- Ag3Cu2Se5Si2Y (Pnma, no. 62), at 300 K: ML-r2SCAN frequency below which heat is carried (90%) 114 cm-1
- thorium disulfide (ThS2) (P-3m1, no. 164), at 300 K: ML-r2SCAN+rVV10 frequency below which heat is carried (90%) 101 cm-1
- mercury manganese fluoride HgMnF4 (P2_1/c, no. 14), at 300 K: ML-r2SCAN+U frequency below which heat is carried (90%) 205 cm-1
- dysprosium lutetium zirconium oxide Dy4Lu2Zr3O15 (Cc, no. 9), at 300 K: ML-r2SCAN frequency below which heat is carried (90%) 153 cm-1
- GaGeO3 (P-31m, no. 162), at 300 K: ML-r2SCAN frequency below which heat is carried (90%) 154 cm-1
- Li2Hf3O7 (P21/m), at 300 K: ML-r2SCAN frequency below which heat is carried (90%) 149 cm-1
- CN (Pnnm, no. 58), at 300 K: ML-r2SCAN frequency below which heat is carried (90%) 470 cm-1
- Ga2O6Se (Pnnm, no. 58), at 300 K: ML-r2SCAN frequency below which heat is carried (90%) 182 cm-1
- Ni(AsF6)2 (P-1), at 300 K: ML-r2SCAN+rVV10 frequency below which heat is carried (90%) 178 cm-1
- zinc metasilicate (ZnSiO3) (C2/c, no. 15), at 300 K: ML-r2SCAN frequency below which heat is carried (90%) 423 cm-1
- Zn2Si2AsP3 (C2), at 300 K: ML-r2SCAN frequency below which heat is carried (90%) 97 cm-1
- FH2LuO2 (P2_1/m, no. 11), at 300 K: ML-r2SCAN+rVV10 frequency below which heat is carried (90%) 164 cm-1
- barium strontium gallium phosphide Ba2SrGa2P4 (C2/m, no. 12), at 300 K: ML-r2SCAN+rVV10 frequency below which heat is carried (90%) 116 cm-1
- lanthanum gadolinium sulfide LaGdS3 (R3c, no. 161), at 300 K: ML-r2SCAN frequency below which heat is carried (90%) 104 cm-1
- AsNaSe6Sn2 (C2/c, no. 15), at 300 K: ML-r2SCAN+rVV10 frequency below which heat is carried (90%) 90 cm-1
- cesium thulium oxide CsTmO2 (R-3m, no. 166), at 300 K: ML-r2SCAN frequency below which heat is carried (90%) 168 cm-1
- Ag2Ga2TeSe3 (C2), at 300 K: ML-r2SCAN+rVV10 frequency below which heat is carried (90%) 105 cm-1
- BeFO4PRa (Cc, no. 9), at 300 K: ML-r2SCAN frequency below which heat is carried (90%) 469 cm-1
- ZnScF5 (C2/c), at 300 K: ML-r2SCAN frequency below which heat is carried (90%) 331 cm-1
- C2CsGaO6 (R-3, no. 148), at 300 K: ML-r2SCAN+U frequency below which heat is carried (90%) 218 cm-1
- AuBr2Cs5O2 (Pbam, no. 55), at 300 K: ML-r2SCAN+rVV10 frequency below which heat is carried (90%) 86 cm-1
- nickel gallium chromium oxide NiGaCr4O8 (P-42m, no. 111), at 300 K: ML-r2SCAN frequency below which heat is carried (90%) 217 cm-1
- CuMg2AlS4 (I-4), at 300 K: ML-r2SCAN frequency below which heat is carried (90%) 103 cm-1
- SrMn2(PO4)2 (R-3), at 300 K: ML-r2SCAN+U frequency below which heat is carried (90%) 347 cm-1
- CoS3Sb (Pnma, no. 62), at 300 K: ML-r2SCAN frequency below which heat is carried (90%) 194 cm-1
- rubidium holmium potassium sulfide RbHo2K3S5 (Cmcm, no. 63), at 300 K: ML-r2SCAN+rVV10 frequency below which heat is carried (90%) 122 cm-1
- CoIn(BO3)2 (R-3), at 300 K: ML-r2SCAN frequency below which heat is carried (90%) 223 cm-1
- radium niobium oxide Ra5Nb4O15 (P-3m1, no. 164), at 300 K: ML-r2SCAN frequency below which heat is carried (90%) 262 cm-1
- lanthanum cobalt sulfide La3CoS6 (R-3, no. 148), at 300 K: ML-r2SCAN frequency below which heat is carried (90%) 91 cm-1
- HfMn5Co2Pb3O17 (P-3), at 300 K: ML-r2SCAN+U frequency below which heat is carried (90%) 262 cm-1
- GdHS2 (P2_1/c, no. 14), at 300 K: ML-r2SCAN frequency below which heat is carried (90%) 104 cm-1
- Ba2(O2)F2 (C2/m), at 300 K: ML-r2SCAN frequency below which heat is carried (90%) 141 cm-1